ML-DFT-r2SCAN predicts that Ag₉Au₂Ca₆In₃Zn [P6̄m2, hexagonal] has an interband imaginary permittivity ε″ at 1.5 eV of 17. ML-DFT-r2SCAN gives Y3CaSc3S8 [R-3m] an interband imaginary permittivity ε″ at 1.5 eV of 2.0. ML-DFT-r2SCAN predicts that MgSc2Ge [Cmcm] has an interband imaginary permittivity ε″ at 1.5 eV of 21. ML-DFT-r2SCAN gives In₁₂Mg₂MnSb₂Sc₃ [R3̄m, rhombohedral] an interband imaginary permittivity ε″ at 1.5 eV of 39. ML-DFT-r2SCAN predicts that Ca₆CoGaIn [R3m, rhombohedral] has an interband imaginary permittivity ε″ at 1.5 eV of 22. ML-DFT-r2SCAN predicts that LaSc₂Se₄Y [P2/m, monoclinic] has an interband imaginary permittivity ε″ at 1.5 eV of 2.8. ML-DFT-r2SCAN predicts that As₂CaLaNi₂ [P3̄m1, trigonal] has an interband imaginary permittivity ε″ at 1.5 eV of 12. ML-DFT-r2SCAN gives CaMg6Ga [P4/mmm] an interband imaginary permittivity ε″ at 1.5 eV of 31. ML-DFT-r2SCAN gives Sc3Co4Zn [R-3m] an interband imaginary permittivity ε″ at 1.5 eV of 23. ML-DFT-r2SCAN predicts that Ru₃TaV₂ [P4/mmm, tetragonal] has an interband imaginary permittivity ε″ at 1.5 eV of 38. ML-DFT-r2SCAN gives Sn₂Y [C2/m, monoclinic] an interband imaginary permittivity ε″ at 1.5 eV of 29. ML-DFT-r2SCAN gives Co₂₄Pt₅Si₆Sn₉Sr₆ [C2/m, monoclinic] an interband imaginary permittivity ε″ at 1.5 eV of 24. ML-DFT-r2SCAN predicts that LaMg₁₀Y [Pmmm, orthorhombic] has an interband imaginary permittivity ε″ at 1.5 eV of 32. ML-r2SCAN+rVV10 gives Ba₂IrO [I4̄2d, tetragonal] an interband imaginary permittivity ε″ at 1.5 eV of 6.1. ML-DFT-r2SCAN predicts that Mg₃Sn₂Sr [C2/m, monoclinic] has an interband imaginary permittivity ε″ at 1.5 eV of 20. ML-DFT-r2SCAN predicts that CoGa₃Mn₂ [P4/mmm, tetragonal] has an interband imaginary permittivity ε″ at 1.5 eV of 25. ML-DFT-r2SCAN predicts that Rh₄₈TiW₂₃ [Pm, monoclinic] has an interband imaginary permittivity ε″ at 1.5 eV of 42. ML-DFT-r2SCAN gives Ca₂CoHo₆Pt [Fm3̄m, cubic] an interband imaginary permittivity ε″ at 1.5 eV of 19. ML-DFT-r2SCAN predicts that B₁₉C₂Ti₈VW₃ [R3m, rhombohedral] has an interband imaginary permittivity ε″ at 1.5 eV of 28. ML-DFT-r2SCAN gives GaMnTh [P6̄2m, hexagonal] an interband imaginary permittivity ε″ at 1.5 eV of 36. ML-DFT-r2SCAN gives BaAc9InOs3Au10 [R3m] an interband imaginary permittivity ε″ at 1.5 eV of 26. ML-DFT-r2SCAN gives MgPd3P2 [C2/m] an interband imaginary permittivity ε″ at 1.5 eV of 22. ML-DFT-r2SCAN gives TiTaC [P3m1] an interband imaginary permittivity ε″ at 1.5 eV of 20. ML-DFT-r2SCAN gives Ag₃Au₁₈Ga₃In₃Mg₄ [P2₁/m, monoclinic] an interband imaginary permittivity ε″ at 1.5 eV of 24.